Estimates, from a fitted model

# ML-estimated incompressibility [GPa]; ML-estimated isotropic shear modulus [gigapascals]; ML-estimated room-temperature thermal conductivity [W/(m K)]
CeIrSn5 is 80 39.0 12.8
Ba0.97Ir0.26Pt0.26Ge1.5O5 is 80 35.8 2.04
Na24Ge136 is 57 28.8 10.7
SrCaNd4O8 is 110 58 1.63
Al2Si0.935O2.88F3.12H0.408 is 110 81 6.9
TiSO4 is 34 29.5 2.59
Ag2CuSn is 90 28.7 70
BaAlS2 is 44 21.7 2.20
Ca(CoBr3)4 is 15 7.8 0.90
YbAs2Cd2 is 59 30.9 2.58
CeMn2 is 68 32.5 5.5
Fd-3m Nd2Ge2O7 is 210 104 4.01
Cs8.82K0.18SmSe6 is 16 6.7 0.471
Pbam Ca9Ga4Bi9 is 41 21.6 1.01
Sr(BrO3)2 is 32 16.2 1.63
Fe2(MoS3)3 is 58 32.5 7.1
Ir0.46Os0.54 is 380 238 81
NbP2 is 180 118 17.0
BaV(BiO4)2 is 60 28.3 1.39
Y3Si5 is 90 57 12.4
NaGaGe3O8 is 76 35.5 2.90
SrY2Si2O8 is 120 58 2.44
ScAg2Te2AuS2 is 48 13.1 0.493
ZrCoInC is 150 71 18.2
CeAlC is 100 61 5.9
K2Ge2O5 is 46 23.2 2.69
Ti0.5225Hf0.0275Ta0.44V0.01C is 280 215 25.1
V3PbO8 is 80 37.5 1.68
Nb0.75P0.25 is 210 94 5.8
ZrCo2F9 is 21 23.2 2.03
Cl9Cs3Ho2 is 18 9.6 0.72
P63/mmc Hf3TaFe7.6Pd0.4 is 190 83 9.3